LaSiAlOx glass (La:Si:Al = 37:36:27) / an ML model of a learned potential / density 4.1 g/cc
orthorhombic Rb2Sc4Be3Se10 (Ibam), 300 K / ML-DFT-r2SCAN / phonon thermal conductivity of the isotopically pure crystal 1.3 W/(m K)